Machine-learning estimates, not calculations

Q: What does ML-predicted r2SCAN+rVV10 give for tetragonal CaMoO₄(001) on a hexagonal Li₃As(0001) substrate?
A: The work per unit area to separate the interface into two free surfaces is 0.63 J/m2.

Task: estimate the ML-predicted r2SCAN+rVV10 result for trigonal Ge₂As₂Te₅(0001) on a rock-salt KI(100) substrate.
Answer: work per unit area to separate the interface into two free surfaces 0.22 J/m2

Task: estimate the ML-predicted r2SCAN+rVV10 result for orthorhombic Cr₃C₂(001) on a perovskite KMgH₃(100) substrate (remark: this method failed a lab check: work of separation).
Answer: work per unit area to separate the interface into two free surfaces 1.12 J/m2

Task: estimate the ML-predicted r2SCAN+rVV10 result for orthorhombic Ca₂SnO₄(101) on an anti-Ruddlesden-Popper Ca₄P₂O(001) substrate.
Answer: work per unit area to separate the interface into two free surfaces 1.03 J/m2

Q: What does ML-predicted r2SCAN+rVV10 give for P63/mmc Pt2B(0001) on R-3c InF3(01-12) (remark: this method failed a lab check: work of separation)?
A: The work per unit area to separate the interface into two free surfaces is 0.96 J/m2.

Task: estimate the ML-predicted r2SCAN+rVV10 result for P6/mmm YGa2(0001) on Pm-3m ScPd3(111).
Answer: work per unit area to separate the interface into two free surfaces 2.95 J/m2

Task: estimate the ML-predicted r2SCAN+rVV10 result for cubic Co₂MnGa(110) on a cubic GaP(110) substrate (remark: this method failed a lab check: work of separation).
Answer: work per unit area to separate the interface into two free surfaces 2.23 J/m2

Q: What does ML-predicted r2SCAN+rVV10 give for tetragonal CdZnTe₂(112) [zincblende (110)] on a chalcopyrite ZnSnSb₂(110) substrate?
A: The work per unit area to separate the interface into two free surfaces is 1.01 J/m2.

Task: estimate the ML-predicted r2SCAN+rVV10 result for rock-salt TbAs(100) on a spinel ZnCr₂O₄(100) substrate (remark: this method failed a lab check: work of separation).
Answer: work per unit area to separate the interface into two free surfaces 1.97 J/m2

Q: What does ML-predicted r2SCAN+rVV10 give for hexagonal Ti(0001) on a half-Heusler DyNiSb(110) substrate (remark: this method failed a lab check: work of separation)?
A: The work per unit area to separate the interface into two free surfaces is 3.08 J/m2.

Q: What does ML-predicted r2SCAN+rVV10 give for orthorhombic SrZnO₂(100) on an orthorhombic Ca₃SiO(110) substrate?
A: The work per unit area to separate the interface into two free surfaces is 1.69 J/m2.

Q: What does ML-predicted r2SCAN+rVV10 give for the interface between Au(111) and Li-terminated LiAlO₂(101) (remark: this method failed a lab check: a work of adhesion's change between two substrates)?
A: The reversible work per unit area to separate the interface into two free surfaces is 0.55 J/m2.